Within an ML model of a learned potential, a-As42Sb25Se11S22 is found to have a mass density ρm of 4.55 g cm⁻³.

tetragonal magnesium aluminum tin arsenide MgAl2SnAs4 (space group I-42m, no. 121) was studied in ML-r²SCAN+rVV10 (remark: without LO-TO splitting), where its ω_max(Γ) equals 362 cm-1.